These calculated values have been blurred a little, so none is exact.

Approximate HSE | a C–C defect pair (Cᵢ–C_Si) in diamond cubic Si | binding energy of the complex (neutral pair from neutral constituents, energy released on pairing) | about 2.0 eV
Within the approximate HSE approximation, the binding energy of the complex (neutral pair from neutral constituents, energy released on pairing) for a Si–Be defect pair (Si_As–Be_B) in cubic BAs takes the value -0.15 eV.
In approximate HSE, the binding energy of the complex (neutral pair from neutral constituents, energy released on pairing) associated with a Mg–Hf defect pair (Mg_Zn–Hf_In) in InGaZnO₄ (indium gallium zinc oxide) (P2/m, no. 10, alloy with ordered site occupancy) is about 0.4 eV.
Property: binding energy of the complex (neutral pair from neutral constituents, energy released on pairing); system: a Zr–Sr defect pair (Zr_Hf–Sr_Hf) in monoclinic HfO₂ (P2₁/c, no. 14) (remark: the host may rearrange around Sr_Hf(0)); approximate HSE value: about -0.3 eV.
The approximate HSE number for the binding energy of the complex (neutral pair from neutral constituents, energy released on pairing) of a Hf–C defect pair (Hf_Al–C_O) in α-Al₂O₃ (R3̄c, no. 167) is about 4.7 eV.
Property: binding energy of the complex (neutral pair from neutral constituents, energy released on pairing); system: Ge on Al's site next to a vacancy of O in alpha-Al2O3 (R-3c) (remark: Ge_Al–v_O can rearrange into a lower defect); approximate HSE value: about 2.33 eV.
This section concerns a Ge–C defect pair (Ge_Al–C_N) in wurtzite AlN (P6₃mc, no. 186), whose binding energy of the complex (neutral pair from neutral constituents, energy released on pairing) in approximate HSE is about 4.77 eV.
The table lists the approximate HSE binding energy of the complex (neutral pair from neutral constituents, energy released on pairing) for a Sn–Cl defect pair (Sn_Zn–Cl_O) in wurtzite ZnO (P6₃mc, no. 186) as about -0.1 eV.
For reference, the approximate HSE binding energy of the complex (neutral pair from neutral constituents, energy released on pairing) for a Ta–Mg defect pair (Ta_Hf–Mg_Hf) in monoclinic HfO₂ is about 3.17 eV.
Q: What is the approximate HSE binding energy of the complex (neutral pair from neutral constituents, energy released on pairing) for a tellurium divacancy (V_Te–V_Te) in zinc-blende ZnTe (remark: v_Te–v_Te can rearrange into a lower defect; v_Te can rearrange into a lower defect)? A: about 0.54 eV.
Going by approximate HSE, the binding energy of the complex (neutral pair from neutral constituents, energy released on pairing) for a H–F defect pair (Hᵢ–F_O) in α-Al₂O₃ (R3̄c, no. 167) should be about 4.16 eV.
Turning to a Ga–Ga defect pair (Ga_Zn–Ga_Zn) in InGaZnO₄ (indium gallium zinc oxide) (P2/m, no. 10, alloy with ordered site occupancy), the approximate HSE binding energy of the complex (neutral pair from neutral constituents, energy released on pairing) amounts to -0.25 eV.
For a Ga–Bi defect pair (Ga_Si–Bi_Si) in diamond cubic Si (Fd3̄m, no. 227), the binding energy of the complex (neutral pair from neutral constituents, energy released on pairing) at the approximate HSE level of theory is 1.79 eV.
With approximate HSE, the binding energy of the complex (neutral pair from neutral constituents, energy released on pairing) for Be on Ga's site next to interstitial Li in wurtzite GaN (P63mc) is about 3.79 eV.
Result for a H–S defect pair (Hᵢ–S_O) in α-quartz SiO₂ (P3₂21, no. 154), approximate HSE level, binding energy of the complex (neutral pair from neutral constituents, energy released on pairing): -0.05 eV.
The entry for a Si–Mg defect pair (Si_In–Mg_In) in c-In₂O₃ records the approximate HSE binding energy of the complex (neutral pair from neutral constituents, energy released on pairing) as about 2.62 eV.
For a vacancy–C defect pair (V_O–C_O) in monoclinic Ga₂O₃, approximate HSE gives the binding energy of the complex (neutral pair from neutral constituents, energy released on pairing) as about 0.22 eV.
In this work, the binding energy of the complex (neutral pair from neutral constituents, energy released on pairing) for As on Ga's site next to interstitial H in zinc-blende GaAs (F-43m) at the approximate HSE level is about 1.95 eV.
